Pd3P4S2 in P2_1/c, neutral missing Pd atom (VPd), Pd-rich growth conditions
functional: ML-r²SCAN+rVV10
E_f: 2.25 eV

Rb2W3O9(RuO3) in P31c, neutral missing Rb atom (VRb), Rb-rich growth conditions
functional: ML-DFT-r2SCAN
E_f: 3.55 eV

LaGa2N3 in Cmc2_1, neutral missing N atom (VN), N-rich growth conditions
functional: ML-DFT-PBEsol
E_f: 2.42 eV

Y2TiNi3Ge4 in P-4m2, neutral missing Ge atom (VGe), Ge-rich growth conditions
functional: ML-DFT-r2SCAN
E_f: 2.13 eV